Properties predicted by machine learning for real and hypothetical materials (not calculations).

an ML model of a dielectric-dependent hybrid with spin–orbit coupling run on β-(Al0.25Ga0.75)2O3/β-(Al0.625Ga0.375)2O3 interface, coherently strained to (010)-oriented β-In0.25Ga1.75O3 (remark: this method failed a lab check) finished: electron barrier from the first layer into the second = 0.78 eV
an ML model of a dielectric-dependent hybrid with spin–orbit coupling run on β-(In0.125Ga0.875)2O3/β-(Al0.375Ga0.625)2O3 interface, coherently strained to (001)-oriented β-Al0.5Ga1.5O3 (remark: this method failed a lab check) finished: electron barrier from the first layer into the second = 0.86 eV
an ML model of a dielectric-dependent hybrid with spin–orbit coupling run on β-Al0.75In0.25GaO3/β-Al0.5In0.25Ga1.25O3 interface, coherently strained to (−201)-oriented β-Al1.25In0.5Ga0.25O3 (remark: this method failed a lab check) finished: electron barrier from the first layer into the second = -0.23 eV
an ML model of a dielectric-dependent hybrid with spin–orbit coupling run on KTaO3/SrHf0.5Sn0.5O3 on Ba0.5Pb0.5SnO3(001) (remark: this method failed a lab check) finished: electron barrier from the first layer into the second = 2.57 eV
an ML model of a dielectric-dependent hybrid with spin–orbit coupling run on Ba0.5Pb0.5TiO3/KNbO3 on PrScO3(001) (remark: this method failed a lab check) finished: electron barrier from the first layer into the second = -0.35 eV
an ML model of a dielectric-dependent hybrid with spin–orbit coupling run on LaScO3/Ba0.5Ca0.5HfO3 interface, coherently strained to (001)-oriented LSAT (remark: this method failed a lab check) finished: electron barrier from the first layer into the second = -0.83 eV
an ML model of a dielectric-dependent hybrid with spin–orbit coupling run on KTa0.25Sb0.75O3/SrSnO3 interface, coherently strained to (001)-oriented BaSnO3 (remark: this method failed a lab check) finished: electron barrier from the first layer into the second = 1.28 eV
an ML model of a dielectric-dependent hybrid with spin–orbit coupling run on Ba0.5Sr0.5Sn0.25Ge0.75O3/KNbO3 on SrTiO3(001) (remark: this method failed a lab check) finished: electron barrier from the first layer into the second = 0.69 eV
an ML model of a dielectric-dependent hybrid with spin–orbit coupling run on NaNbO3/Ba0.5Sr0.5ZrO3 interface, coherently strained to (001)-oriented Sr0.5Pb0.5ZrO3 (remark: this method failed a lab check) finished: electron barrier from the first layer into the second = 1.96 eV
an ML model of a dielectric-dependent hybrid with spin–orbit coupling run on Ba0.5Ca0.5Sn0.5Ti0.5O3/PbTiO3 interface, coherently strained to (001)-oriented K0.5Na0.5NbO3 (remark: this method failed a lab check) finished: electron barrier from the first layer into the second = -1.20 eV
an ML model of a dielectric-dependent hybrid with spin–orbit coupling run on LaAl0.5Y0.5O3/LaScO3 interface, coherently strained to (001)-oriented SrHf0.25Ti0.75O3 (remark: this method failed a lab check) finished: electron barrier from the first layer into the second = -0.49 eV
an ML model of a dielectric-dependent hybrid with spin–orbit coupling run on β-(In0.25Ga0.75)2O3/β-(In0.125Ga0.875)2O3 interface, coherently strained to (001)-oriented β-Al1.25In0.25Ga0.5O3 (remark: this method failed a lab check) finished: electron barrier from the first layer into the second = 0.19 eV
an ML model of a dielectric-dependent hybrid with spin–orbit coupling run on KTa0.75Nb0.25O3/BaSn0.75Ge0.25O3 interface, coherently strained to (001)-oriented SrHf0.75Ti0.25O3 (remark: this method failed a lab check) finished: electron barrier from the first layer into the second = -0.98 eV
an ML model of a dielectric-dependent hybrid with spin–orbit coupling run on KTaO3/BaZr0.5Ti0.5O3 interface, coherently strained to (001)-oriented Ba0.5Pb0.5TiO3 (remark: this method failed a lab check) finished: electron barrier from the first layer into the second = 0.43 eV
an ML model of a dielectric-dependent hybrid with spin–orbit coupling run on CaZr0.75Ti0.25O3/Ba0.5Pb0.5Sn0.5Ti0.5O3 interface, coherently strained to (001)-oriented K0.5Ag0.5NbO3 (remark: this method failed a lab check) finished: electron barrier from the first layer into the second = -0.27 eV
an ML model of a dielectric-dependent hybrid with spin–orbit coupling run on β-Al0.25In0.5Ga1.25O3/β-(Al0.75In0.25)2O3 interface, coherently strained to (010)-oriented β-Al0.5Ga1.5O3 (remark: this method failed a lab check) finished: electron barrier from the first layer into the second = 1.15 eV
an ML model of a dielectric-dependent hybrid with spin–orbit coupling run on PbZrO3/K0.5Na0.5SbO3 interface, coherently strained to (001)-oriented NdGaO3 (remark: this method failed a lab check) finished: electron barrier from the first layer into the second = -2.25 eV
an ML model of a dielectric-dependent hybrid with spin–orbit coupling run on β-(Al0.25Ga0.75)2O3/β-(Al0.625Ga0.375)2O3 interface, coherently strained to (010)-oriented β-Al0.25In0.25Ga1.5O3 (remark: this method failed a lab check) finished: electron barrier from the first layer into the second = 0.79 eV
an ML model of a dielectric-dependent hybrid with spin–orbit coupling run on La0.5Bi0.5ScO3/Na0.5Ag0.5TaO3 interface, coherently strained to (001)-oriented Ca0.5Pb0.5Zr0.75Ti0.25O3 (remark: this method failed a lab check) finished: electron barrier from the first layer into the second = -0.63 eV
an ML model of a dielectric-dependent hybrid with spin–orbit coupling run on La0.5Bi0.5YO3/LaSc0.25Y0.75O3 interface, coherently strained to (001)-oriented CaZr0.5Ge0.5O3 (remark: this method failed a lab check) finished: electron barrier from the first layer into the second = 1.90 eV
an ML model of a dielectric-dependent hybrid with spin–orbit coupling run on KNbO3/Ba0.5Pb0.5TiO3 interface, coherently strained to (001)-oriented YInO3 (remark: this method failed a lab check) finished: electron barrier from the first layer into the second = 0.36 eV
an ML model of a dielectric-dependent hybrid with spin–orbit coupling run on Sr0.5Pb0.5Hf0.5Ge0.5O3/KNb0.25Sb0.75O3 interface, coherently strained to (001)-oriented KTaO3 (remark: this method failed a lab check) finished: electron barrier from the first layer into the second = -2.51 eV
an ML model of a dielectric-dependent hybrid with spin–orbit coupling run on SrZrO3/CaZr0.5Sn0.5O3 on PbSnO3(001) (remark: this method failed a lab check) finished: electron barrier from the first layer into the second = 0.46 eV
an ML model of a dielectric-dependent hybrid with spin–orbit coupling run on β-(Al0.375Ga0.625)2O3/β-AlGaO3 interface, coherently strained to (010)-oriented β-Al0.25In0.25Ga1.5O3 (remark: this method failed a lab check) finished: electron barrier from the first layer into the second = 0.30 eV